Surrogate-model predictions for possibly hypothetical materials (not simulated directly).

We ran ML-HSE06 with spin–orbit coupling on the interface of In0.8125Al0.1875As0.5P0.5 with In0.375Ga0.625P, coherently strained to (001)-oriented InAs0.75P0.25 (remark: this method failed a lab check) and found that its electron barrier from In0.8125Al0.1875As0.5P0.5 into In0.375Ga0.625P is 0.08 eV.

We ran ML-HSE06 with spin–orbit coupling on the interface of In0.0625Ga0.9375Sb with In0.75Al0.25P, coherently strained to (001)-oriented InAs (remark: this method failed a lab check) and found that its electron barrier from In0.0625Ga0.9375Sb into In0.75Al0.25P is -0.14 eV.